Neural-network predictions (not calculations):

Calculations on Y2NiIr2 (Immm) with ML-r2SCAN yield a K_0 of 145 GPa.
Calculations on Mn₁₀ZnCo₆SnP₆ (P4̄) with ML-r2SCAN yield an estimated E_g of 0.0 eV.
With ML-r2SCAN, we obtain for Mg₃Al₄Ag₅Pt₁₈Se₄ (P4/mmm) a K_0 of 134 GPa.
Calculations on the InGaAs (50% In)/In₀.₃₇₅Al₀.₅Ga₀.₁₂₅P heterojunction, (001) orientation, at the in-plane lattice constant of GaAs with ML-HSE06 + spin-orbit coupling (remark: this method failed a lab check) yield a VBO (In₀.₅Ga₀.₅As − In₀.₃₇₅Al₀.₅Ga₀.₁₂₅P) of 0.9 eV.